Within ML-HSE06 with spin–orbit coupling, the junction between ZnSe$_{1-x}$Te$_{x}$ (x = 0.125) and GaP$_{1-x}$Sb$_{x}$ (x = 0.3125), strained to ZnSe (001) (remark: this method failed a lab check) is found to have an electron barrier from the first layer into the second of 0.22 eV.
the junction between ZnS$_{1-x}$Te$_{x}$ (x = 0.875) and Si$_{1-x}$Ge$_{x}$ (x = 0.875), strained to InP (001) was studied in ML-HSE06 with spin–orbit coupling (remark: this method failed a lab check), where its electron barrier from the first layer into the second equals -0.88 eV.
InAs/InAs0.375P0.625 on AlP(001) was studied in ML-HSE06 with spin–orbit coupling (remark: this method failed a lab check), where its electron barrier from the first layer into the second equals 0.29 eV.
Within ML-HSE06 with spin–orbit coupling, the junction between In$_{0.4375}$Al$_{0.5625}$As$_{0.75}$Sb$_{0.25}$ and In$_{0.375}$Al$_{0.625}$As$_{0.6875}$Sb$_{0.3125}$, strained to GaAs (110) (remark: this method failed a lab check) is found to have an electron barrier from the first layer into the second of 0.06 eV.